Estimates, from a fitted model

# ML-estimated ε_0; ML-estimated Debye temperature [kelvins]; ML-estimated thermal conductivity κ [W/(m K)]; ML-estimated volume per atom V₀ [Å³]
Sr4NdGa3O10 = 13 404 1.75 15.0
F13Li3V2 = 6.8 345 1.90 12.1
Br11Sb3Zn = 11 125 0.433 34
AuI3 (P21/c) = 8 105 0.71 38
CuGd2MnO6 (P21/c) = 19 408 2.56 11.3
Ba2Mo2O14Te3 = 17 264 1.22 15.4
P3S15Sb8Se6Tl9 = 39 154 0.53 27
O5Ru2Sr = 14 374 5.1 12.9